Rough figures, taken from calculations and perturbed at random

approximate HSE06 predicts that a complex of the Si-on-C substitution and a single Sc atom replacing Si at nearest-neighbour separation in 4H-SiC has a binding energy with pair and constituents neutral of 1.03 eV.
approximate HSE06 predicts that the first-neighbour pair formed by the N interstitial and Nb at a site normally held by Hf in monoclinic HfO2 in P21/c (remark: Nb_Hf–N_i can rearrange into a lower defect; N_i can rearrange into a lower defect) has a binding energy of the pair in charge state +2 of -0.02 eV.